Rough figures, taken from calculations and perturbed at random

Task: estimate the approximate HSE06 result for the N_O-Sn_Hf complex in monoclinic HfO2.
Answer: ε(+2/+1) measured down from the conduction band edge 3.75 eV